the NbN(100)/single-layer PdSe2 junction was studied in ML-r²SCAN+rVV10 with HSE06 band edges (remark: this method failed a lab check), where its Schottky barrier to the conduction band equals 0.9 eV.